Machine-learning estimates, not calculations

Formula  Functional  Remark  Result
TaB2 (10-12) [P6/mmm]/CuRhO2 (01-12) [R-3m]  ML-estimated r2SCAN+rVV10  this method failed a lab check: work of separation  separation work 3.33 J/m²
P6222 TaGe2(10-11) on R-3m MgCN2(01-12)  ML-estimated r2SCAN+rVV10  this method failed a lab check: work of separation  separation work 0.6 J/m²
ZrB12 (111) [Fm-3m]/NbRh3 (111) [Pm-3m]  ML-estimated r2SCAN+rVV10  -  separation work 5.93 J/m²
Pd2B (101) [Pnnm]/ZnS (110) [F-43m]  ML-estimated r2SCAN+rVV10  this method failed a lab check: work of separation  separation work 1.08 J/m²
BiTaO4 (010) [Pnna]/CdP2 (100) [Pna2_1]  ML-estimated r2SCAN+rVV10  -  separation work 0.77 J/m²
TiW (100) [Fd-3m] [bcc (100)]/BaO (100) [Fm-3m]  ML-estimated r2SCAN+rVV10  this method failed a lab check: work of separation  separation work 1.37 J/m²
Sn(100) on TaN-ended TaN(11−21) (ε-TaN structure)  ML-estimated r2SCAN+rVV10  this method has passed no lab check, and failed one on pairs that react  ideal work of separation (W_sep) 2 J/m²
AlAs (100) [F-43m]/SrZnO2 (001) [Pnma]  ML-estimated r2SCAN+rVV10  -  separation work 1.95 J/m²
NbSe2 (0001) [P6_3/mmc]/CuAl2 (101) [I4/mcm]  ML-estimated r2SCAN+rVV10  -  separation work 1.19 J/m²
Au (110) [Fm-3m]/Ni3S2 (21-31) [R32]  ML-estimated r2SCAN+rVV10  -  separation work 1.34 J/m²
CoB (110) [Pnma]/CuSbS2 (001) [Pnma]  ML-estimated r2SCAN+rVV10  this method failed a lab check: work of separation  separation work 2.19 J/m²
HfSiO4 (101) [I4_1/amd]/CuRhO2 (10-14) [R-3m]  ML-estimated r2SCAN+rVV10  -  separation work 0.87 J/m²
I4/mmm ZrAl3(001) on P63/mmc Hf(10-11)  ML-estimated r2SCAN+rVV10  -  separation work 3.85 J/m²
SrCu2O2 (100) [I4_1/amd]/PdF4 (010) [Fdd2]  ML-estimated r2SCAN+rVV10  -  separation work 3.4 J/m²
P6/mmm YSi2(11-20) on P63/mmc Tc(0001)  ML-estimated r2SCAN+rVV10  -  separation work 3.63 J/m²
Nb2B3 (010) [Cmcm]/BeS (111)A [F-43m]  ML-estimated r2SCAN+rVV10  this method failed a lab check: work of separation  separation work 2.44 J/m²
NbIr3 (100) [Pm-3m]/ZnAl2Se4 (100) [I-4]  ML-estimated r2SCAN+rVV10  this method failed a lab check: work of separation  separation work 2.42 J/m²
Ba2ZrS4 (001) [I4/mmm]/Bi12GeO20 (100) [I23]  ML-estimated r2SCAN+rVV10  -  separation work 0.7 J/m²
Pnma CsPbBr3(010) on P21/c LaTaO4(001)  ML-estimated r2SCAN+rVV10  -  separation work 0.69 J/m²
Sc5Ge3 (10-10) [P6_3/mcm]/CuAlS2 (101) [I-42d]  ML-estimated r2SCAN+rVV10  this method failed a lab check: work of separation  separation work 1.85 J/m²
Bi2Ir2O7 (100) [Fd-3m]/BaAg5 (11-21) [P6/mmm]  ML-estimated r2SCAN+rVV10  -  separation work 1.85 J/m²
TiAl (110) [P4/mmm]/ZnS (10-10) [P6_3mc]  ML-estimated r2SCAN+rVV10  this method failed a lab check: work of separation  separation work 1.41 J/m²
Ni3Sn4 (001) [C2/m]/La2O3 (0001) [P-3m1]  ML-estimated r2SCAN+rVV10  this method failed a lab check: work of separation  separation work 0.79 J/m²
SrGa4O7 (100) [C2/c]/LaGaO3 (110) [Pnma]  ML-estimated r2SCAN+rVV10  -  separation work 2.23 J/m²
P63/mmc Ti2AlC(0001) on Cmcm ZrTe5(010)  ML-estimated r2SCAN+rVV10  -  separation work 2.33 J/m²
Si2N2O (110) [Cmc2_1]/LaCuOSe (101) [P4/nmm]  ML-estimated r2SCAN+rVV10  -  separation work 1.34 J/m²
NiB (110) [Cmcm]/NdMg2 (111) [Fd-3m]  ML-estimated r2SCAN+rVV10  -  separation work 3.39 J/m²
Fm-3m KBr(100) on Pm-3m CsHgF3(100)  ML-estimated r2SCAN+rVV10  -  separation work 0.94 J/m²
Cr3Si (100) [Pm-3n]/Pd13Te3 (100) [Fd-3m]  ML-estimated r2SCAN+rVV10  -  separation work 4.32 J/m²
P6/mmm AlB2(0001) on Immm Rb2PtS2(001)  ML-estimated r2SCAN+rVV10  this method failed a lab check: work of separation  separation work 0.59 J/m²
Ta2B (001) [I4/mcm]/Nb2Se9 (001) [P-1]  ML-estimated r2SCAN+rVV10  this method failed a lab check: work of separation  separation work 3.67 J/m²
Mo3Ga (100) [Pm-3n]/ZnAl2Se4 (001) [I-4]  ML-estimated r2SCAN+rVV10  this method failed a lab check: work of separation  separation work 1.91 J/m²